At the ML-HSE06 level, Hg2O6TeZn [Fm-3m] shows a total (electronic + ionic) dielectric constant of 20.9. At the ML-r²SCANh level, CsTaS5 (cesium tantalum sulfide) [P21/c] shows a total (electronic + ionic) dielectric constant of 8.3. According to ML-r²SCAN and r²SCAN+rVV10, PdSe2 (palladium selenide) [C2] has a total (electronic + ionic) dielectric constant of 18.4. At the ML-r²SCANh level, KNbS2 (potassium niobium sulfide) [P63/mmc] shows a total (electronic + ionic) dielectric constant of 11.0.